At the ML-DFT-r2SCAN level, a Hf₄CuSi₄ contact on GaP (100) shows an interface energy of 0.5 J/m². At the ML-DFT-r2SCAN level, a ZrOs contact on α-Ga₂O₃ (0001) shows an interface energy of -0.7 J/m². At the ML-DFT-r2SCAN level, a HfIr₃ contact on AlAs (001) shows an interface energy of 0.8 J/m². At the ML-DFT-r2SCAN level, a TaC contact on GaAs (100) shows an interface energy of 1.3 J/m². At the ML-DFT-r2SCAN level, a PtSn₂ contact on CdTe (001) shows an interface energy of 0.6 J/m². According to ML-DFT-r2SCAN, a HfGe contact on BP (001) has an interface energy of 1.1 J/m². According to ML-DFT-r2SCAN, a Cr₃Si contact on InP (100) has an interface energy of 1.6 J/m². At the ML-DFT-r2SCAN level, Zr3Cu4Si2 on ZnSe(001) shows an interface energy of 0.1 J/m². At the ML-DFT-r2SCAN level, a WB₂ contact on Si (111) shows an interface energy of 1.6 J/m². At the ML-DFT-r2SCAN level, a PtAl₂ contact on N-terminated diamond (110) shows an interface energy of 4.9 J/m². According to ML-DFT-r2SCAN, Co on AlN(10-10) has an interface energy of 3.4 J/m². According to ML-DFT-r2SCAN, a FeGe contact on AlGaAs₂ (110) has an interface energy of 1.6 J/m². According to ML-DFT-r2SCAN, a Pd₂Ge contact on 6H-SiC (0001) has an interface energy of 1.6 J/m². According to ML-DFT-r2SCAN, a Nb₂Se₃ contact on ZnTe (001) has an interface energy of 0.7 J/m². According to ML-DFT-r2SCAN, a ZrPt₃ contact on GaN (101̄0) has an interface energy of 1.4 J/m². At the ML-DFT-r2SCAN level, a LaPd₅ contact on AlGaN₂ (0001) shows an interface energy of 1.0 J/m². At the ML-DFT-r2SCAN level, a ScH₂ contact on InAlAs₂ (001) shows an interface energy of 0.1 J/m². At the ML-DFT-r2SCAN level, a Zr contact on α-Ga₂O₃ (112̄0) shows an interface energy of -6.2 J/m². According to ML-DFT-r2SCAN, a PdH contact on Ge (110) has an interface energy of -0.3 J/m². At the ML-DFT-r2SCAN level, Hf2Si on AlAs(110) shows an interface energy of 1.1 J/m². At the ML-DFT-r2SCAN level, a Ta₅B₆ contact on InGaP₂ (001) shows an interface energy of 1.3 J/m². At the ML-DFT-r2SCAN level, Hf5Si3 on Si(111), with segregated Se shows an interface energy of 0.7 J/m². According to ML-DFT-r2SCAN, a NiP contact on Ga₂AsP (001) has an interface energy of 1.2 J/m². According to ML-DFT-r2SCAN, a V₃Ge contact on CdZnTe₂ (001) has an interface energy of 1.1 J/m².